compound; symmetry; functional; F_vib including zero-point energy at 50 K [meV atom⁻¹]
CuPdSe4; #13; ML-r²SCAN; 26.1
Ba3MnB2O6; P-3m1; ML-r2SCAN+U; 71.8
LaTiAsO2; #63; ML-r²SCAN; 47.2
Ba5SbN5; #87; ML-r²SCAN; 38.7
CaMg2S3; P-3m1; ML-r²SCAN; 40.4
CeFeO3; P21/c; ML-r2SCAN+U; 54.2
SrHf4Mn4VO18; #11; ML-r2SCAN+U; 67.4
MgAuF6; #14; ML-r²SCAN; 52.9
SrAs4O11; #182; ML-r²SCAN; 80.5
Mn2Ga5Co3Ru5; #38; ML-r²SCAN; 33.8
CaAlO2Br; P21/m; ML-r²SCAN; 62.4
LiScInP4; P21/c; ML-r²SCAN; 43.4
MgRh2SnO6; #146; ML-r²SCAN; 73.6
AgK2PSe4; #121; ML-r²SCAN; 24.9
Y8Ga7Fe24Pd5; #229; ML-r²SCAN; 30.5
K3Co2F7; C2; ML-r2SCAN+U; 39.5
KOsBeH7; #1; ML-r²SCAN; 172.8
Ba2Zn2Tl2F; #194; ML-r2SCAN+rVV10; 16.8
CoRh2S4; #12; ML-r²SCAN; 44.0
CeSc2Ge3O11; #173; ML-r²SCAN; 70.7
In3ScN4; #166; ML-r²SCAN; 58.0
BaNi2(PO4)2; #148; ML-r2SCAN+U; 84.8
Zn3In10Hg2S20; #156; ML-r²SCAN; 34.0
Cs2NaAs3O6; #63; ML-r²SCAN; 51.1